Crystal	Space group	System	Method	Remark	Result
TiN (001)/VN (110) interface	-	-	ML-r2SCAN+rVV10	this method failed a lab check	contact angle 60 °
Mg₄Ag₃Al	P4/mmm	-	ML-r2SCAN	-	solar energy absorption of an opaque layer 18 %
Ti₄Co₅Si	P4/mmm	-	ML-r2SCAN	-	absorption cross section per unit volume of a small sphere in water from 700 to 1350 nm 5.1 μm²/μm³
Y₂SiB₈	Amm2	-	ML-r2SCAN	-	reflectance at 450 nm 36 %
HfNb₂C₃	I4/mmm	-	ML-r2SCAN	-	ε″ (interband, 5 eV) 12
HfMnPt₂	P4/mmm	-	ML-r2SCAN	-	lowest-energy plasmon 13 eV
Ag₂InGaS₄	I-42m	-	ML-r2SCAN+rVV10	-	estimated bandgap volume deformation potential α_V -2.1 eV
Al5O7(OH)	P63mc	Pd on Al's site	ML-r2SCAN, against HSE06's band edges	-	distance of the deepest charge transition level from the closer band edge 3.2 eV